crystal & space group & case & theory & remark & result \\
\hline
hexagonal MoP(10-10) deposited on tetragonal CaO2(001) & - & - & ML-r2SCAN+rVV10 with HSE06 band edges & this method failed a lab check & electron barrier height 3.84 eV \\
GaAs/InxGa1−xP (x = 0.5625) heterojunction, (001) orientation, at the in-plane lattice constant of AlP & - & - & ML-HSE06+SOC & this method failed a lab check & hole barrier from GaAs into In0.5625Ga0.4375P 0.47 eV \\
Mn2Pt5Au & P-3m1 & (0001) surface & ML-DFT-r2SCAN & - & work function φ 5.14 eV \\
bilayer ScHCl & - & - & ML-r2SCAN+rVV10 & this method failed a lab check & reversible work of separation per unit interface area 0.232 J/m^2 \\